1. glassy magnesium aluminum yttrium oxide (Al/(Mg+Al+Y) = 0.4, Y/(Mg+Al+Y) = 0.07): ML-r2SCAN (remark: a learned potential made the glass) estimated gap with tail states 3.71 eV
2. ZnCo3Te4 (P-43m): ML-r2SCAN and r2SCAN+rVV10 static dielectric constant 11.3
3. C24H16N2 (P-1): ML-r2SCAN mean lattice thermal conductivity with one isotope of each element at 300 K by the Boltzmann equation in r2SCAN 2.20 W/(m K)
4. BaPd2P2 (P63/mmc): ML-DD-r2SCANH with spin-orbit coupling estimated band gap 0.38 eV
5. PtTe/cadmium sulfide (0001) contact: ML-r2SCAN with HSE06 band edges (remark: this method failed a lab check) electron barrier 0.38 eV
6. GaAs0.875P0.125/InAs0.4375P0.5625 on Cd0.625Mg0.375S(110): ML-HSE06+SOC (remark: this method failed a lab check) hole barrier from the first layer into the second 0.11 eV
7. ErAu2/silicon(111) contact, with Be segregated at the interface: ML-r2SCAN with HSE06 band edges (remark: this method failed a lab check; 4f levels left out) electron barrier 0.46 eV
8. titanium (Ti) (P6/mmm), dilute solid solution of copper: ML-r2SCAN heat of solution from its element 0.43 eV
9. glassy Se-As (12 at.% As, balance Se): an ML model of a learned potential density 4.11 g/cm³
10. amorphous Sb58Sn24Te18: ML-r2SCAN with HSE06's shift (remark: a learned potential made the glass; this method failed a lab check) estimated Tauc gap 0.27 eV
11. LaNi4As2 (P42/mnm), (210) surface: ML-r2SCAN adsorption energy of O by r2SCAN -0.89 eV
12. ScPdCuGa (F-43m): ML-r2SCAN plasma frequency 5.32 eV
13. Ba4Ga3Cu2Pt5 (Pmm2): ML-r2SCAN plasma frequency 3.29 eV
14. glassy S-Ge-Se-Al-Sb (32 at.% Ge, 10 at.% Se, 7 at.% Al and 5 at.% Sb, balance S): ML-r2SCAN+D3 (remark: a learned potential made the glass) formation energy -0.33 eV/atom
15. cubic lanthanum monotelluride (100)/hexagonal chromium disilicide (10-10) interface: ML-r2SCAN+rVV10 with HSE06 band edges (remark: this method failed a lab check) electron barrier 1.07 eV
16. ZrMo2/O-terminated diamond(100) contact: ML-r2SCAN with HSE06 band edges (remark: this method failed a lab check) electron barrier 3.40 eV
17. Rh5Si4 (P2_1/m), (11-2)-oriented surface: ML-r2SCAN work function 4.81 eV
18. SrCo2F6 (P-31m): ML-r2SCAN+U formation energy -2.98 eV/atom
19. Mg2Ga2Te5 (P-3m1): ML-r2SCAN+rVV10 (remark: without LO-TO splitting) highest zone-center phonon frequency 282 cm-1
20. PtPb4/aluminum nitride (0001) contact: ML-r2SCAN with HSE06 band edges (remark: this method failed a lab check) electron barrier 2.38 eV
21. GaAg21As2Au24 (I4/mmm): ML-r2SCAN formation energy -0.03 eV/atom
22. CsCuInF6 (Imma): ML-r2SCAN+U formation energy -2.62 eV/atom
23. barium divanadate (Ba2V2O7) (P-1), substitutional Mo on the vanadium site (Mo_V): an ML model of the study of a defect (r2SCAN, against HSE06's band edges) (remark: further charges may be stable) defect's formation energy in mid-gap, under the growth that favours it -0.70 eV
24. Sr3Ba5 (Cmcm), (110)-oriented surface: ML-r2SCAN work function 2.39 eV